{"compound": "Y(0001)/baddeleyite-type ZrO2(−111) interface", "method": "ML-r2SCAN+rVV10 with HSE06 band edges", "Φ_Bn [eV]": 0.84}
{"compound": "Cd(0001)/LaScO3(001) interface", "method": "ML-r2SCAN+rVV10 with HSE06 band edges", "Φ_Bn [eV]": 2.39}
{"compound": "Sn(100)/Ta2O5(111) interface", "method": "ML-r2SCAN+rVV10 with HSE06 band edges", "Φ_Bn [eV]": 0.98}
{"compound": "Pd(001)/Mg2SiO4(100) interface", "method": "ML-r2SCAN+rVV10 with HSE06 band edges", "Φ_Bn [eV]": 3.99}